Estimated by a model fitted to DFT

compound, theory, remark, work of separation per unit area [J/m²]
Pnma HfSi(001) on R-3m KBiS2(11-20), surrogate r2SCAN+rVV10, this method failed a lab check: work of separation, 1.19
Pm-3m Ti3InN(110) on R-3m PtCoO2(01-12), surrogate r2SCAN+rVV10, -, 4.33
orthorhombic YFeO3(100) grown on cubic ScPtSb(110), surrogate r2SCAN+rVV10, -, 1.95
fcc Ac(111) grown on hexagonal Nb3Te4(10-10), surrogate r2SCAN+rVV10, -, 1.58